Estimates, from a fitted model

ML-estimated formation enthalpy [eV per atom]:
Zr0.9Sc0.1O1.9009 | -3.81
Cr3Er2Na8O16 | -2.31
Zr0.1Hf0.9Ta0.982 | -0.06
Lu2O13Pt3Sr4 | -2.43
Ag6Co3Tm4As3O21 | -1.85
Mn3Si3Ga2O12 | -2.65
Rb3AsO4 | -1.96
MoCl4 (#141) | -1.02
Ni2Ge3 | -0.25
Nb2S5 | -0.98
YBe13 | -0.18
Sn2AgMg | -0.14
AlF4 | -3.28
Mg3Na4Si2O6 (#12) | -2.28
Sr12KP7O6 | -1.97
Rb2NaDyF6 | -3.60